Rough figures, taken from calculations and perturbed at random

Formula; System; Functional; Remark; Result
monoclinic hafnium oxide; copper-nitrogen pair (Cuᵢ–N_O); approximate hybrid DFT (HSE06); -; binding energy (positive if they attract) (Fermi level at mid-gap) 0.64 eV
baddeleyite (zirconia); germanium-carbon pair (Ge_Zr–C_O); approximate hybrid DFT (HSE06); some electrons of C_O–Ge_Zr(-4) may be the host's own; binding energy (positive if they attract) (C_O(-2) + Ge_Zr(-2) → C_O–Ge_Zr(-4)) -0.9 eV
monoclinic gallium oxide; magnesium-hafnium pair (Mg_Ga–Hf_Ga); approximate hybrid DFT (HSE06); -; binding energy (positive if they attract) (between neutral defects) 3.52 eV